Estimates for ideal, clean interfaces

With ML-predicted r2SCAN+rVV10, we obtain for the Re(0001)–rock salt-structured TaC(110) interface (remark: this method has passed no lab check, and failed one on pairs that react) a work of separation W_sep of 5.58 J m-2.